Surrogate-model predictions for possibly hypothetical materials (not calculations)

With ML-r2SCAN, we obtain for monoclinic AuH2P3O10 (P21/c, #14) an A^U of 3.
Calculations on Hf6InSb2 (P-62m) with ML-r2SCAN yield an A^U of 0.4.
With ML-r2SCAN, we obtain for Cs3Na3Nb8O15(PO4)5 (R32) an A^U of 0.5.
With ML-r2SCAN, we obtain for rhombohedral Bi6CuF12 (R-3, #148) an A^U of 1.5.
Calculations on orthorhombic Cu4PdPt3 (Pmm2, #25) with ML-r2SCAN yield an A^U of 1.5.
Calculations on monoclinic Pb2TiO(SeO3)2ClBr (P21, #4) with ML-r2SCAN yield an A^U of 0.9.
With ML-r2SCAN, we obtain for SrCo2SiP (I4mm) an A^U of 1.2.
Calculations on Sr2CoO3F (P4/nmm) with ML-r2SCAN+U yield an A^U of 0.4.
Calculations on tetragonal LaCrO4 (I4122, #98) with ML-r2SCAN+U yield an A^U of 4.
With ML-r2SCAN, we obtain for trigonal Sr2CuAu3Ga4 (P-31m, #162) an A^U of 0.8.
Calculations on monoclinic La2Rh2In3 (C2/m, #12) with ML-r2SCAN yield an A^U of 1.6.
With ML-r2SCAN, we obtain for EuCoAl4Si2 (P4/mmm) an A^U of 0.08.
Calculations on tetragonal Rh4PdCu3 (P4/mmm, #123) with ML-r2SCAN yield an A^U of 1.4.
With ML-r2SCAN, we obtain for orthorhombic LaRhSe3 (Cmcm, #63) an A^U of 0.4.
Calculations on Ta2Cr2Zn (P4/mbm) with ML-r2SCAN yield an A^U of 0.5.
Calculations on Ag2ZrAs2O6 (C2/m) with ML-r2SCAN yield an A^U of 7.
With ML-r2SCAN+rVV10, we obtain for tetragonal ScFeB (P4/nmm, #129) an A^U of 2.1.
Calculations on rhombohedral Sc8SnAs3Te4 (R-3m, #166) with ML-r2SCAN+rVV10 yield an A^U of 0.6.
With ML-r2SCAN+U, we obtain for triclinic Ac2LaAl2FeO9 (P-1, #2) an A^U of 0.11.
With ML-r2SCAN, we obtain for hexagonal Ca7In5Ga3Sn (P-6m2, #187) an A^U of 0.19.
With ML-r2SCAN, we obtain for Ba2Ti3O8 (R-3) an A^U of 3.
Calculations on Mg16Sc7TaIn8Co32 (P4/mmm) with ML-r2SCAN yield an A^U of 0.3.
Calculations on orthorhombic Sc5Ti3Cu5Te2 (Cmcm, #63) with ML-r2SCAN yield an A^U of 0.23.
Calculations on monoclinic Sc2WN4 (Cm, #8) with ML-r2SCAN yield an A^U of 0.5.
With ML-r2SCAN+U, we obtain for Rb2MnO6 (P63/m) an A^U of 0.5.
With ML-r2SCAN, we obtain for triclinic Cs4Tl6Ru5S12O18 (P-1, #2) an A^U of 1.5.
Calculations on La2Cd4GePt (Amm2) with ML-r2SCAN yield an A^U of 1.0.
Calculations on triclinic Ti5Mo (P-1, #2) with ML-r2SCAN yield an A^U of 0.25.
Calculations on trigonal BaMnV2O8 (P-3, #147) with ML-r2SCAN+U yield an A^U of 0.7.
Calculations on monoclinic RuRh16Pt7 (Cm, #8) with ML-r2SCAN yield an A^U of 0.21.
Calculations on trigonal NaMoAsO6 (P-31c, #163) with ML-r2SCAN yield an A^U of 2.7.
Calculations on orthorhombic La3Ni2Sn2 (Immm, #71) with ML-r2SCAN yield an A^U of 1.2.